PtTiO4 (I41md), at 300 K
functional: ML-r²SCAN
monoisotopic lattice thermal conductivity: 14.0 W/(m K)

SrIn2O4 (C2/m), at 300 K
functional: ML-r2SCAN+rVV10
monoisotopic lattice thermal conductivity: 8.0 W/(m K)

Cd2MgS3 (Imm2)
functional: ML-r2SCAN+rVV10
κ_L (avg., isotopically pure, 300 K, r2SCAN-BTE): 8.4 W/(m K)

Au2Mo6LaLi3O24 (P2/c), at 300 K
functional: ML-r²SCAN
monoisotopic lattice thermal conductivity: 1.42 W/(m K)

ordered CdTe0.75Se0.25 (P-42m)
functional: ML-r2SCAN+rVV10
κ_L (avg., isotopically pure, 300 K, r2SCAN-BTE): 3.5 W/(m K)

SrCsF3 (Pm-3m), at 300 K
functional: ML-r²SCAN
monoisotopic lattice thermal conductivity: 1.41 W/(m K)

Sn2Fe(AsO4)3 (P-1), at 300 K
functional: ML-r2SCAN+U
monoisotopic lattice thermal conductivity: 2.94 W/(m K)

YNbO4 (C2/c), at 300 K
functional: ML-r2SCAN+U
monoisotopic lattice thermal conductivity: 4.9 W/(m K)

Hg3Cd6Ca2BaS12 (P1)
functional: ML-r²SCAN
κ_L (avg., isotopically pure, 300 K, r2SCAN-BTE): 0.71 W/(m K)

LiP (P21/c), at 300 K
functional: ML-r2SCAN+rVV10
monoisotopic lattice thermal conductivity: 2.27 W/(m K)

Li3NbSe4 (Pmn21), at 300 K
functional: ML-r2SCAN+rVV10
monoisotopic lattice thermal conductivity: 2.29 W/(m K)

Ga2ZnSe3S (P1)
functional: ML-r2SCAN+rVV10
κ_L (avg., isotopically pure, 300 K, r2SCAN-BTE): 10.2 W/(m K)

In3YS6 (P21/m), at 300 K
functional: ML-r2SCAN+rVV10
monoisotopic lattice thermal conductivity: 1.55 W/(m K)

SnAl7Sb2Te14 (P1), at 300 K
functional: ML-r2SCAN+rVV10
monoisotopic lattice thermal conductivity: 0.93 W/(m K)

PtRb2TeSe (Imm2)
functional: ML-r2SCAN+rVV10
κ_L (avg., isotopically pure, 300 K, r2SCAN-BTE): 1.90 W/(m K)

Cr2Tm2Te3S3 (P6322), at 300 K
functional: ML-r²SCAN
monoisotopic lattice thermal conductivity: 2.19 W/(m K)

Zn12Cl4O9F2 (P-1), at 300 K
functional: ML-r²SCAN
monoisotopic lattice thermal conductivity: 2.66 W/(m K)

TlMg2As2Se3S2 (P-1)
functional: ML-r2SCAN+rVV10
κ_L (avg., isotopically pure, 300 K, r2SCAN-BTE): 0.75 W/(m K)

AlRbBaF6 (P3m1), at 300 K
functional: ML-r²SCAN
monoisotopic lattice thermal conductivity: 1.18 W/(m K)

Co2Se3 (P61)
functional: ML-r²SCAN
κ_L (avg., isotopically pure, 300 K, r2SCAN-BTE): 4.4 W/(m K)

NiCu2F12 (P-1), at 300 K
functional: ML-r2SCAN+U+rVV10
monoisotopic lattice thermal conductivity: 3.9 W/(m K)

Lu4SiGe2O12 (Pmmn)
functional: ML-r²SCAN
κ_L (avg., isotopically pure, 300 K, r2SCAN-BTE): 10.4 W/(m K)

ScCdCaTl2Te4 (C2/m)
functional: ML-r²SCAN
κ_L (avg., isotopically pure, 300 K, r2SCAN-BTE): 0.58 W/(m K)

Sr2GdMoO6 (P21/c), at 300 K
functional: ML-r2SCAN+U
monoisotopic lattice thermal conductivity: 2.67 W/(m K)

MgSi7P2 (I-4m2), at 300 K
functional: ML-r2SCAN+rVV10
monoisotopic lattice thermal conductivity: 28.3 W/(m K)

Y(OH)Se (P21/m), temperature: 300
functional: ML-r²SCAN
κ_L (avg., isotopically pure, 300 K, r2SCAN-BTE): 4.7 W/(m K)

LiNaRb2S2 (Ibam), temperature: 300
functional: ML-r2SCAN+rVV10
κ_L (avg., isotopically pure, 300 K, r2SCAN-BTE): 1.77 W/(m K)

Al35O3N33 (C2), at 300 K
functional: ML-r2SCAN+rVV10
monoisotopic lattice thermal conductivity: 99 W/(m K)

Y2MgO2Se2 (R-3m)
functional: ML-r²SCAN
κ_L (avg., isotopically pure, 300 K, r2SCAN-BTE): 8.4 W/(m K)

Sn3In2Mg3Ba18Se30 (Fm-3m), at 300 K
functional: ML-r²SCAN
monoisotopic lattice thermal conductivity: 0.81 W/(m K)

C13H14N2O6 (P1), at 300 K
functional: ML-r2SCAN+rVV10
monoisotopic lattice thermal conductivity: 1.50 W/(m K)

CrSmS3 (Pnma), at 300 K
functional: ML-r²SCAN
monoisotopic lattice thermal conductivity: 4.7 W/(m K)